Surrogate-model predictions

The Zr_Hf–Se_O center in monoclinic HfO₂ was studied in surrogate HSE06, where its association energy for Se_O[0] + Zr_Hf[0] → (Se_O–Zr_Hf)[0] (isolated defects minus complex) equals 0.06 eV.